These calculated values have been blurred a little, so none is exact

| compound | symmetry | case | functional | remark | result |
|---|---|---|---|---|---|
| α-quartz silica | P3₂21 | Hf–Hf complex (Hf_Si–Hf_Si) | approximate DFT-HSE06 | - | binding energy (positive if they attract) (Hf_Si(0) + Hf_Si(0) → Hf_Si–Hf_Si(0)) -0.38 eV |
| zinc-blende GaAs | F-43m | Ga on As's site next to a vacancy of As | approximate DFT-HSE06 | Ga_As–v_As can rearrange into a lower defect; v_As can rearrange into a lower defect | binding energy (positive if they attract) (Ga_As(-1) + v_As(+1) → Ga_As–v_As(0)) 0.78 eV |
| β-Ga2O3 | C2/m | C on O's site next to In on Ga's site | approximate DFT-HSE06 | the host may rearrange around C_O–In_Ga(+2) | transition level above valence band (+2/0) 2.64 eV |
| bixbyite indium oxide | - | Mo–O complex (Mo_In–Oᵢ) | approximate DFT-HSE06 | - | binding energy (positive if they attract) (Fermi level at the host's own trapped hole's level) -1.24 eV |
| wurtzite ZnO | P63mc | Cl on O's site next to F on O's site | approximate DFT-HSE06 | - | binding energy (positive if they attract) (Fermi level at the conduction band's bottom) -0.76 eV |
| monoclinic hafnium oxide | - | Mg on the Hf site | approximate DFT-HSE06 | the host may rearrange around Mg_Hf(+2); the host may rearrange around Mg_Hf(+1) | transition level below conduction band (+2/+1) 5.75 eV |
| wurtzite gallium nitride | - | Mg–Be complex (Mg_Ga–Beᵢ) | approximate DFT-HSE06 | - | binding energy (positive if they attract) (Fermi level at the conduction band's bottom) 1.26 eV |
| SiC | F-43m | Ge migration by the vacancy mechanism, 3C, on Si's site, paired with a vacancy of Si, charge -1, unpaired electrons: 3 | approximate DFT-r2SCAN | If the spin changes on the way, to 1 unpaired electrons, the barrier in r2SCAN could be as low as 3.52 eV; If the spin changes on the way, to 1 unpaired electrons, the barrier in HSE06 could be as low as 3.47 eV | migration barrier (in all three dimensions) 3.12 eV |